amorphous Sb23Ge21Te51S5 | ML-r2SCAN+D3 (remark: a learned potential made the glass) | predicted gap without tail states 1.01 eV
amorphous Sb0.22Te0.22Se0.21S0.35 | ML-HSE (remark: a learned potential made the glass) | predicted gap without tail states 1.53 eV
amorphous Al49Mg42Se9 oxide | ML-HSE (remark: a learned potential made the glass) | predicted energy gap including band tails 4.75 eV
amorphous Ge36Se44Te20 | ML-HSE (remark: a learned potential made the glass) | predicted gap without tail states 1.70 eV